Surrogate-model predictions for materials that may not exist:

We ran ML-DFT-HSE06 on ordered Ti0.4Zr0.6O2 (Pca21) and found that its electronic permittivity is 5.08. We ran ML-r2SCAN+D3 on Ge–As–S glass (33 at.% Ge, 9 at.% As and 58 at.% S) (remark: a learned potential made the glass) and found that its predicted gap without tail states is 2.04 eV.